Mn vacancy hopping in SrLaMnTaO₆ (P2₁) (ion charge: 2, path: the easiest) was studied in ML-r2SCAN+U on a learned potential's paths, where its diffusion barrier equals 1.72 eV. the interface of lanthanum scandate with lead titanate on a (001) BaSn₀.₅Ge₀.₅O₃ substrate was studied in an ML model of a dielectric-dependent hybrid+SOC (remark: this method failed a lab check), where its valence band offset Ev(first layer) − Ev(second layer) equals -1.05 eV. Within ML-DFT (r2SCAN), Fe₃O₄ (P2/m) is found to have a r2SCAN high-frequency relative permittivity of 8.3. Within ML-DFT (r2SCAN), Nb₂AgPd (Fm3̄m) is found to have a modulus of elasticity in shear of 47.4 GPa.